Estimates, from a fitted model

For each compound: ML-estimated forbidden gap [eV]; ML-estimated heat conductivity [W/(m K)]; ML-estimated characteristic Debye temperature [kelvins]
Rb0.1Cs1.9MgSn3Se8 = 1.94 0.52 150
BaZr0.2Hf0.8V2O8 = 2.97 2.69 333
Li2TeW3O12 = 3.68 1.68 308
AsCuS3 = 1.74 1.92 251
K3CaErP4O14 = 6.80 1.36 416
PbZn0.5Nb0.5O3 = 2.90 1.32 297
LiCaBi6BO12 = 2.96 0.90 256
Sr2Cu6H2N3Cl5 = 2.52 1.09 243
Mg0.75Ba0.25CeCuS3 = 1.81 1.05 307
tungsten hexaiodide = 0.80 0.85 104
Rb3YZr2Te6 = 0.84 1.64 165
LuSe6Bi3 [Pnnm] = 0.50 0.71 176
Al0.8Ga0.2C3NS2Cl5 = 3.50 1.27 177
Pb0.4Ca0.3Sr0.3W0.4Mo0.6O4 = 3.56 1.72 296
HoSBr0.8Cl0.2 = 3.48 1.83 195
CsKErSbS4 = 2.29 0.74 205
CaTl6Ga2Te7 = 0.88 0.347 130
InKTe1.12S0.88 = 2.26 0.97 170
InAs0.36P0.64 = 1.01 18.0 278
Br9Cs2Mn2Rb3 = 4.45 0.58 122
Rb1.4K0.6ZrCl4Br2 = 3.69 0.61 158
Cs2As2PdSe6 = 1.29 0.77 136
Gd2ZnIrO6 = 1.10 3.65 353
Ba2MnO4 = 1.39 1.65 342